Surrogate-model predictions

## YGe(001) (Cmcm)/GeTe(100) (Fm-3m)
surrogate r2SCAN+rVV10 results
remark: this method failed a lab check: work of separation
ideal work of separation: 1.24 J/m2

## B(10-11) (R-3m)/CaCO<sub>3</sub>(0001) (R-3c)
surrogate r2SCAN+rVV10 results
ideal work of separation: 1.81 J/m2

## P-31m SrSb2O6(10-11) on P63/mmc CaIn2P2(0001)
surrogate r2SCAN+rVV10 results
ideal work of separation: 1.57 J/m2

## Ta<sub>2</sub>GaC(0001) (P6<sub>3</sub>/mmc)/FeSn(0001) (P6/mmm)
surrogate r2SCAN+rVV10 results
ideal work of separation: 4.79 J/m2

## V(110) (Im-3m)/Cu<sub>3</sub>Al(021) (Pmmn)
surrogate r2SCAN+rVV10 results
ideal work of separation: 3.9 J/m2

## CuAl(11-2) (C2/m)/FeSi(110) (P2<sub>1</sub>3)
surrogate r2SCAN+rVV10 results
remark: this method failed a lab check: work of separation
ideal work of separation: 3.67 J/m2

## NiSi<sub>2</sub>(111) (Fm-3m)/RbAgO(110) (I4/mmm)
surrogate r2SCAN+rVV10 results
remark: this method failed a lab check: work of separation
ideal work of separation: 0.53 J/m2

## Pmn21 AgCu2PS4(010) on P-3m1 CaZn2P2(10-11)
surrogate r2SCAN+rVV10 results
ideal work of separation: 0.48 J/m2

## HfGeTe<sub>4</sub>(010) (Cmc2<sub>1</sub>)/GaP(110) (F-43m)
surrogate r2SCAN+rVV10 results
ideal work of separation: 0.36 J/m2

## Ge<sub>4</sub>As<sub>2</sub>Te<sub>7</sub>(0001) (R-3m)/Ag<sub>2</sub>BaSnS<sub>4</sub>(010) (I222)
surrogate r2SCAN+rVV10 results
ideal work of separation: 0.28 J/m2

## WC(10-10) (P-6m2)/HgCdTe<sub>2</sub>(112) (P-4m2) [zincblende (110)]
surrogate r2SCAN+rVV10 results
remark: this method failed a lab check: work of separation
ideal work of separation: 0.84 J/m2

## Cr(110) on VB(111) (CrB structure)
surrogate r2SCAN+rVV10 results
remark: this method has passed no lab check, and failed one on pairs that react
ideal work of separation: 4.77 J/m2

## Fddd TiSi2(001) on Pmmn CuTe(001)
surrogate r2SCAN+rVV10 results
ideal work of separation: 0.88 J/m2

## Ta<sub>5</sub>N<sub>6</sub>(0001) (P6<sub>3</sub>/mcm)/AlAsO<sub>4</sub>(0001) (P3<sub>1</sub>21)
surrogate r2SCAN+rVV10 results
remark: this method failed a lab check: work of separation
ideal work of separation: 4.2 J/m2

## CaAg(010) (Cmcm)/CdS(10-10) (P6<sub>3</sub>mc)
surrogate r2SCAN+rVV10 results
remark: this method failed a lab check: work of separation
ideal work of separation: 1.44 J/m2

## C2/m MnPS3(001) on Pmc21 AlGaN2(110) [wurtzite (10-10)]
surrogate r2SCAN+rVV10 results
ideal work of separation: 0.58 J/m2

## Cu<sub>3</sub>Sn(021) (Pmmn)/Sb(0001) (R-3m)
surrogate r2SCAN+rVV10 results
ideal work of separation: 0.82 J/m2

## Cu<sub>3</sub>Sn(100) (Pmmn)/SrAg<sub>5</sub>(11-21) (P6/mmm)
surrogate r2SCAN+rVV10 results
ideal work of separation: 2.03 J/m2

## In(110) (I4/mmm)/Na(110) (Im-3m)
surrogate r2SCAN+rVV10 results
ideal work of separation: 0.97 J/m2

## MnPt(110) (P4/mmm)/MoTe<sub>2</sub>(0001) (P6<sub>3</sub>/mmc)
surrogate r2SCAN+rVV10 results
remark: this method failed a lab check: work of separation
ideal work of separation: 1.05 J/m2

## Ti(0001)/MoSi<sub>2</sub>(101)
surrogate r2SCAN+rVV10 results
remark: this method has passed no lab check, and failed one on pairs that react
ideal work of separation: 4.53 J/m2

## AgCu<sub>2</sub>PS<sub>4</sub>(010) (Pmn2<sub>1</sub>)/MoO<sub>3</sub>(100) (Pnma)
surrogate r2SCAN+rVV10 results
ideal work of separation: 0.23 J/m2

## AcOCl(001) (P4/nmm)/InP(100) (F-43m)
surrogate r2SCAN+rVV10 results
ideal work of separation: 0.66 J/m2

## Si<sub>2</sub>N<sub>2</sub>O(010) (Cmc2<sub>1</sub>)/GaSe(0001) (P6<sub>3</sub>/mmc)
surrogate r2SCAN+rVV10 results
ideal work of separation: 0.28 J/m2

## TaC(100) (Fm-3m)/Li<sub>2</sub>O(111) (Fm-3m)
surrogate r2SCAN+rVV10 results
remark: this method failed a lab check: work of separation
ideal work of separation: 0.68 J/m2

## TbMg(111) (Pm-3m)/SrPd<sub>2</sub>(111) (Fd-3m)
surrogate r2SCAN+rVV10 results
ideal work of separation: 2.51 J/m2

## Si(100) (Fd-3m)/ZnIn<sub>2</sub>Se<sub>4</sub>(001) (I-4)
surrogate r2SCAN+rVV10 results
ideal work of separation: 1.51 J/m2

## P42/mmc PtS(101) on R-3c IrF3(01-12)
surrogate r2SCAN+rVV10 results
ideal work of separation: 0.73 J/m2

## Ag(100) (Fm-3m)/Na(100) (Im-3m)
surrogate r2SCAN+rVV10 results
ideal work of separation: 1.09 J/m2

## Ge(110) (Fd-3m)/CaZrO<sub>3</sub>(010) (Pnma)
surrogate r2SCAN+rVV10 results
ideal work of separation: 0.99 J/m2

## ScAl<sub>3</sub>(100) (Pm-3m)/SmRh(110) (Pm-3m)
surrogate r2SCAN+rVV10 results
ideal work of separation: 2.88 J/m2

## Ti<sub>2</sub>AlC(0001) (P6<sub>3</sub>/mmc)/Rh(100) (Fm-3m)
surrogate r2SCAN+rVV10 results
ideal work of separation: 6.37 J/m2